Surrogate-model predictions

| Crystal | Case | Functional | Binding energy of the complex (energy released on pairing) for Be_Hf⁻² + vanadiumᵢ⁺³ → (Be_Hf–vanadiumᵢ)⁺¹ [eV] |
|---|---|---|---|
| baddeleyite-type HfO₂ | Be incorporated on the Hf sublattice complexed with vanadium at an interstitial site | ML-HSE06 hybrid DFT | 3.43 |